Surrogate-model predictions

## 3C-SiC, V_{Si}-mediated Cd_{Si} diffusion, q = +2
surrogate HSE06 results
migration barrier: 4.92 eV